Estimates for ideal, clean interfaces

With estimated r2SCAN+rVV10, we obtain for GaSe (0001) [P6_3/mmc] on cubic GaN (110) an ideal work of separation (W_sep) of 0.38 J/m^2.

Calculations on hexagonal Zr (10-11) on trigonal Sc2C (01-11) with estimated r2SCAN+rVV10 yield an ideal work of separation (W_sep) of 2.7 J/m^2.

With estimated r2SCAN+rVV10, we obtain for tetragonal HfO2 (001) on tetragonal BaSrTi2O6 (110) [perovskite (100)] an ideal work of separation (W_sep) of 1.55 J/m^2.

With estimated r2SCAN+rVV10, we obtain for La(001) on BaF2(111) (fluorite structure) (remark: this method failed a lab check: a work of adhesion's change between two substrates) a separation work of 0.76 J/m^2.